Machine-learning estimates, not calculations

Task: estimate the ML-predicted r2SCAN+rVV10 result for Ti3SiC2(0001)/LaSe(100).
Answer: work of separation 2 J m-2

Q: What does ML-predicted r2SCAN+rVV10 give for Nb(110)/TaSb2(10-1)?
A: The work of separation is 2.4 J m-2.

Task: estimate the ML-predicted r2SCAN+rVV10 result for Pmmn Cu3Al(001) on Pm-3m KZnF3(100) (remark: this method failed a lab check: work of separation).
Answer: work of separation 1 J m-2

Q: What does ML-predicted r2SCAN+rVV10 give for BaAg2(121)/Au(111)?
A: The work of separation is 1.9 J m-2.

Task: estimate the ML-predicted r2SCAN+rVV10 result for Nb2B3(010)/Tm(0001).
Answer: work of separation 3.5 J m-2

Task: estimate the ML-predicted r2SCAN+rVV10 result for NiMnSb(110)/Mo3Ge(100).
Answer: work of separation 3 J m-2

Q: What does ML-predicted r2SCAN+rVV10 give for Ru5Si3(110)/CeO2(110) (remark: this method failed a lab check: work of separation)?
A: The work of separation is 2.6 J m-2.

Task: estimate the ML-predicted r2SCAN+rVV10 result for LaOCl(001)/CuSbS2(001).
Answer: work of separation 0.2 J m-2

Task: estimate the ML-predicted r2SCAN+rVV10 result for Cu3Ge(100)/LaZn(111).
Answer: work of separation 2.2 J m-2

Task: estimate the ML-predicted r2SCAN+rVV10 result for TaRu(111)/LaZn5(10-10).
Answer: work of separation 3.9 J m-2

Q: What does ML-predicted r2SCAN+rVV10 give for SrTl(110)/Ti(10-10)?
A: The work of separation is 2.1 J m-2.

Q: What does ML-predicted r2SCAN+rVV10 give for TaB(010)/NiS(10-11)?
A: The work of separation is 4 J m-2.

Task: estimate the ML-predicted r2SCAN+rVV10 result for Ir(001) on Mo2N(101) (anti-anatase structure) (remark: this method has passed no lab check, and failed one on pairs that react).
Answer: work of separation 4.6 J m-2

Task: estimate the ML-predicted r2SCAN+rVV10 result for K2Te(111)/Bi2MoO6(120).
Answer: work of separation 0.6 J m-2

Q: What does ML-predicted r2SCAN+rVV10 give for I4/mcm Ir3Si(001) on P6/mmm ThIr5(10-10)?
A: The work of separation is 4.7 J m-2.

Task: estimate the ML-predicted r2SCAN+rVV10 result for CoSi2(110)/Ti(10-11).
Answer: work of separation 4.7 J m-2